Estimates, from a fitted model

For each compound: ML-estimated thermal conductivity [W/(m K)]; ML-estimated shear modulus [GPa]
AgCl0.2F0.8 [No. 225] is 0.88 10.9
AlHC2O6 is 4.92 48.5
Br2O7 is 3.15 9.2
KCoSb is 4.39 13.4
CuCr1.5Sn0.5S4 is 1.49 36.9
Ce2PrRhO7 is 3.30 66
Er2Si2S7 [C2/m] is 1.91 24.8
CdBeSb4Ge2 [No. 82] is 5.0 27.4
Au0.78Cu0.22 is 182 33.3
Ag9BiSe4.2Te1.8 is 0.182 13.4
Eu9Mn4Bi9 is 1.27 20.2
GdCo4Sb12 [Im-3] is 4.45 58
RbGaO2 is 4.24 32.8
CsMg4P3 is 2.90 23.7
Sm2Fe25P12 is 3.32 82
BeSb is 14.8 53
Zn0.9Be0.1S is 6.2 35.2
In8Rh5.29Se9.71 is 2.26 32.1
InTe0.7Cu0.3 is 1.05 17.2
Si2.55Ge0.45N4 is 25.8 129
Eu3As4S9 is 1.29 17.2
Sr2FeCoAsS3 is 1.47 35.2
Ti3C is 13.6 74
Cu3NbS3.5Se0.5 is 2.84 26.5
La9Ni26P12 is 8.0 55
Ba4Cu2GaSb5 is 1.19 25.1
GdScGe2O7 is 3.45 53
CrAs2 [No. 58] is 6.6 82
Ta0.96Zr0.04Si0.83 is 15.0 127
Ba3Zr3HgS10 is 0.75 30.4
Ag3.68K0.32TiSe4 is 0.342 11.2
Na8HfAs4 is 1.30 15.6